Surrogate-model predictions for known or invented materials.

We ran ML-hybrid DFT (HSE06) on Cs2AgVSe4 (Fddd) and found that its electronic dielectric constant is 4.51.

When Nd2CuTiO6 (P21/c) is calculated with ML-r2SCANh, the electronic dielectric constant is 5.07.

We ran ML-DFT (r2SCAN) on rhombohedral Hf₇O₁₆Sr₂ (R3̄) and found that its electronic dielectric constant is 4.26.

We ran ML-DFT (r2SCAN) on trigonal O₆SrTeTi (P312) and found that its high-frequency dielectric constant ε∞ (r2SCAN) is 3.68.

When monoclinic GeMn₂O₁₄P₄ (C2/c) is calculated with ML-r2SCAN+U and HSE06, the electronic dielectric constant is 2.67.

When rhombohedral Bi₂O₆PdZn (R3) is calculated with ML-hybrid DFT (HSE06), the electronic dielectric constant is 7.23.

When orthorhombic Ca₂O₃Si (Imm2) is calculated with ML-hybrid DFT (HSE06), the electronic dielectric constant is 4.08.

When LiMg4GaSe3S6 (Pc) is calculated with ML-DFT (r2SCAN), the high-frequency dielectric constant ε∞ (r2SCAN) is 4.96.

When monoclinic O₁₁Pb₂SeZr₃ (C2/m) is calculated with ML-DFT (r2SCAN), the high-frequency dielectric constant ε∞ (r2SCAN) is 5.05.

We ran ML-DFT (r2SCAN) on Sr2Ca3Mg5F20 (P21) and found that its electronic dielectric constant is 2.10.

When monoclinic BrInS₃Te (P2₁/c) is calculated with ML-hybrid DFT (HSE06), the electronic dielectric constant is 6.43.

We ran ML-hybrid DFT (HSE06) on triclinic BaFe₂Ge₂NaSe₁₁Sr₅ (P1̄) and found that its electronic dielectric constant is 5.95.

We ran ML-hybrid DFT (HSE06) on tetragonal Al₂Ba₃O₆ (I4/mmm) and found that its electronic dielectric constant is 3.61.

We ran ML-DFT (r2SCAN) on orthorhombic Ga₄O₉ScY (C222) and found that its high-frequency dielectric constant ε∞ (r2SCAN) is 3.79.

We ran ML-hybrid DFT (HSE06) on rhombohedral B₆H₂₃Li₃Sr (R32) and found that its electronic dielectric constant is 2.36.

When ZrMnF6 (P1) is calculated with ML-DFT (r2SCAN), the electronic dielectric constant is 2.26.

We ran ML-r2SCANh on triclinic CaNiO₁₂Ta₄ (P1) and found that its electronic dielectric constant is 4.68.

We ran ML-DFT (r2SCAN) on monoclinic CaP₂Th (Pm) and found that its high-frequency dielectric constant ε∞ (r2SCAN) is 11.3.

When triclinic Ag₇AsBa₄HfS₂₃Zr₄ (P1) is calculated with ML-DFT (r2SCAN), the high-frequency dielectric constant ε∞ (r2SCAN) is 6.96.

We ran ML-hybrid DFT (HSE06) on BaSn2IF5 (Pmma) and found that its electronic dielectric constant is 3.68.

When orthorhombic BeGa₄P₄Se (Pmn2₁) is calculated with ML-DFT (r2SCAN), the high-frequency dielectric constant ε∞ (r2SCAN) is 8.6.

When tetragonal As₄BeSi₂Zn (I4̄2m) is calculated with ML-hybrid DFT (HSE06), the electronic dielectric constant is 10.2.

When tetragonal ordered In₀.₂₅Ga₀.₇₅Te (I422) is calculated with ML-DFT (r2SCAN), the electronic dielectric constant is 16.0.

We ran ML-r2SCAN and HSE06 on MnTcAs12W2O27 (P-1) and found that its electronic dielectric constant is 3.92.